Estimates, from a fitted model

For each compound: ML-estimated band gap [electron-volts]; ML-estimated α_L [10⁻⁶ K⁻¹]; ML-estimated heat of formation [eV/atom]
Li₅Ti₂PbIN₆O is 2.1 15.1 -0.99
Zn₃PN is 1.1 12.9 -0.23
CaCd3Te2O10 is 3.4 11.2 -1.64
titanium hafnium sulfide (Ti₀.₇₅Hf₀.₂₅S₂) is 0.79 15.4 -1.51
K₄In₄Tm₂Ge₂S₁₅ is 3.0 15.8 -1.22
YOBr₀.₈₄Cl₀.₁₆ is 5.7 18.0 -3.34
Ca₀.₁Sr₀.₉S₂O₅ is 4.6 21.2 -2.01
sodium cadmium antimonide (NaCdSb) is 0.50 29.5 -0.38
Ca4SiGe2O10 is 5.6 9.5 -2.99
P4/nmm Lu4BrI3O4 is 4.5 17.4 -2.97
triclinic Te₂CuN₂C₂ (No. 2) is 1.2 18.7 0.39
Ti0.939P0.089O1.9326N0.0394 is 3.1 7.2 -3.19
In0.3Yb1.7O3 is 4.5 8.5 -3.48
Ba2YCsTe5 is 1.0 19.4 -1.58
cesium bismuth molybdenum oxide (CsBi₃MoO₈) is 2.9 15.8 -1.64
rubidium cesium sulfide (Rb₁.₂₅Cs₀.₇₅S) is 3.2 31.5 -1.27